Output of a DFT surrogate for known or invented materials.

Formula, Symmetry, Case, Functional, Remark, Result
4H-SiC/a-P0.8Sc0.2O2.3 interface, -, -, ML-r2SCAN with hybrid band edges, a learned potential made the glass; this method failed a lab check, conduction band offset (P0.8Sc0.2O2.3 relative to 4H-SiC) 4.20 eV
platinum cobalt germanide Pt5Co4Ge, "R-3m, #166", (0001) face, ML-r2SCAN meta-GGA, -, vacuum work function 4.99 eV
ordered Ga0.875Al0.125As, "F-43m, #216", point defect C_As, ML-r2SCAN with HSE06 band edges, further charges may be stable, (0/-1) defect level above the top of the valence band 0.03 eV
Hg0.5625Cd0.4375S/In0.9375Ga0.0625P heterojunction on In0.9375Ga0.0625P(001), -, -, ML-HSE06 + SOC, this method failed a lab check, barrier height for holes going from Hg0.5625Cd0.4375S to In0.9375Ga0.0625P -0.38 eV
In0.6875Al0.3125As/In0.5625Ga0.4375As0.375Sb0.625 heterojunction on ZnTe(001), -, -, ML-HSE06 + SOC, this method failed a lab check, barrier height for electrons going from In0.6875Al0.3125As to In0.5625Ga0.4375As0.375Sb0.625 0.05 eV
intermetallic MgZr6In, "Pm-3, #200", -, ML-r2SCAN meta-GGA, -, compression modulus 89 GPa
intermetallic Ta5Nb4Ni, "P4/mmm, #123", -, ML-r2SCAN meta-GGA, -, unscreened plasma frequency 5.72 eV
(112)-oriented intermetallic Mn4Fe3Al surface, "Immm, #71", -, ML-r2SCAN meta-GGA, -, meta-GGA (r2SCAN) adsorption energy for *H -0.84 eV
FrGdPo2, "R-3m, #166", -, ML-r2SCAN+rVV10, -, CBM effective mass 0.57 m₀
barium magnesium oxide BaMg3O4, "P4/nmm, #129", "(001) face, from the bulk band edges", ML-HSE06 hybrid DFT, -, E_vac − E_VBM 3.56 eV
ordered Sn0.75Ge0.25O, "P4mm, #99", -, ML-r2SCAN meta-GGA, -, effective mass of a hole (m*h) 0.68 m₀
(001)-oriented intermetallic IrIn2 surface, "Fddd, #70", -, ML-r2SCAN meta-GGA, -, vacuum work function 4.24 eV